Learned estimates of DFT results for known or invented materials (not simulated directly).

Within ML-hybrid DFT (HSE06), Ga16 Lu1 O32 Ti15 [R-3m, No. 166] is found to have a crystal density of 5.15 g/cm3.